ML estimates (not first-principles results)

ML-r2SCAN+rVV10 gives Sb2O2Se (R3m, #160) a phonon free energy at 200 K of 15.1 meV/atom.
ML-r²SCAN predicts that LiMgFeH4 (P213) has a phonon free energy at 200 K of 129.5 meV/atom.